# Properties predicted by machine learning for possibly hypothetical materials

Within ML-DFT-r2SCAN, the (101) surface of Ir3 Nd5 (P4/ncc) is found to have a work function Φ of 2.9 eV.

The (010) surface of Hf2 Mo1 N1 Zr1 (Cmcm) was studied in ML-DFT-r2SCAN, where its work function Φ equals 3.5 eV.

Within ML-DFT-r2SCAN, the (111) surface of NbMo3C3 (Pm-3m) is found to have a work function Φ of 4.4 eV.

Within ML-DFT-r2SCAN, the (213) surface of In1 Nb1 Pd14 (P4/mmm) is found to have a work function Φ of 4.8 eV.

The (101) surface of IrGaAl4 (I41/amd) was studied in ML-DFT-r2SCAN, where its work function Φ equals 4.3 eV.

Within ML-DFT-r2SCAN, the (001) surface of Cu2 Pd1 (C2/m) is found to have a work function Φ of 4.7 eV.

The (103) surface of Ge2 Ho1 Rh2 (I4/mmm) was studied in ML-DFT-r2SCAN, where its work function Φ equals 4.4 eV.

Within ML-r²SCAN+rVV10, the (103) surface of Ba6 Cu1 N4 Sn2 Sr2 (Immm) is found to have a work function Φ of 2.3 eV.

The (11-20) surface of Ni2Ga2Ge (P63/mmc) was studied in ML-DFT-PBEsol, where its work function Φ equals 4.7 eV.

The (111) surface of Pd1 Zr1 (Pm$\bar{3}$m) was studied in ML-DFT-r2SCAN, where its work function Φ equals 3.5 eV.

Within ML-DFT-r2SCAN, the (310) surface of Cd3 Co5 (Cmcm) is found to have a work function Φ of 4.2 eV.

Within ML-DFT-r2SCAN, the (100) surface of Sc9N10 (Cmmm) is found to have a work function Φ of 4.3 eV.